{"compound": "Fe3Mn5Sc2Ge3", "space_group": "I4/m", "method": "ML-r2SCAN", "CIE 1976 lightness": 76.7}
{"compound": "BiSnPd2Ba", "space_group": "P2_1/m", "method": "ML-r2SCAN+rVV10", "CIE 1976 lightness": 77.3}
{"compound": "AlCo7Y2", "space_group": "P-4m2", "method": "ML-r2SCAN", "CIE 1976 lightness": 80.8}
{"compound": "Ti3Te", "space_group": "I-4", "method": "ML-r2SCAN", "CIE 1976 lightness": 78.5}
{"compound": "LaCrGe", "space_group": "Imm2", "method": "ML-r2SCAN", "CIE 1976 lightness": 74.7}
{"compound": "ZrPdMo11", "space_group": "C2/m", "method": "ML-r2SCAN", "CIE 1976 lightness": 83.0}
{"compound": "Ti4SiC3 MAX phase", "method": "ML-r2SCAN", "CIE 1976 lightness": 77.3}
{"compound": "Rh3Zr6Ba3C3N5", "space_group": "P1", "method": "ML-r2SCAN", "CIE 1976 lightness": 69.5}
{"compound": "AlRh2Y2", "space_group": "Cmmm", "method": "ML-r2SCAN", "CIE 1976 lightness": 76.8}
{"compound": "Be4NiLi", "space_group": "F-43m", "method": "ML-r2SCAN", "CIE 1976 lightness": 75.1}
{"compound": "Eu3Sc9Ge8", "space_group": "Ibam", "method": "ML-r2SCAN", "CIE 1976 lightness": 73.9}
{"compound": "RuY2Si3", "space_group": "Fmmm", "method": "ML-r2SCAN", "CIE 1976 lightness": 73.4}